compound & symmetry & case & functional & remark & result \\
\hline
NiAl(110) on N-ended TaN(10−12) (tungsten carbide structure) & - & - & ML-r2SCAN+rVV10 & this method failed a lab check & work of separation W_sep 2.1 J/m2 \\
Nb(110) in contact with ZnAl₂O₄(001) & - & - & ML-r2SCAN+rVV10 with HSE06 band edges & - & Schottky barrier Φn 1.9 eV \\
amorphous Se46La27B27 oxynitride with 39% N & - & - & ML-r2SCAN+rVV10 & a learned potential made the glass & mass density (ρ) 4.7 g/cc \\
Mg₅MnCl₁₂ & #12 & - & ML-r2SCAN+U+rVV10 & - & hole effective mass 8 mₑ \\
ferroelectric orthorhombic HfO₂(100) with a hexagonal Ta₂GaC(0001) overlayer & - & - & ML-r2SCAN+rVV10 & this method failed a lab check & work of separation W_sep 2.7 J/m2 \\
TlPd(InF4)F2 & P1 & - & ML-r2SCAN & - & total (electronic + ionic) dielectric constant 10 \\
(011̄2)-oriented Ba₂SrBeO₄ surface & #165 & - & ML-r2SCAN+rVV10 & - & ionisation energy 3.3 eV \\
Gd₂GaNbO₇ & #74 & - & ML-r2SCAN & without LO-TO splitting & highest optical phonon frequency at Γ 821 cm-1 \\
Cs₈CeO₆ & #148 & - & ML-r2SCAN & - & high-frequency relative permittivity 3.7 \\
a-(TiO₂)₀.₅₇(WO₃)₀.₂₈(ZnO)₀.₁₅ & - & - & ML-r2SCAN with HSE06's shift & a learned potential made the glass; this method failed a lab check & predicted Tauc gap 4.0 eV \\
CdIn4Sb4S & C2 & Cd vacancy, in the growth that favours it most & ML-r2SCAN+rVV10 with HSE06 band edges & further charges may be stable & midgap formation energy 1.5 eV \\
a-Si₀.₇₄Ca₀.₁₇Zr₀.₀₉O₀.₉₅₃N₀.₅₈₄ & - & - & ML-r2SCAN & a learned potential made the glass & εs 9 \\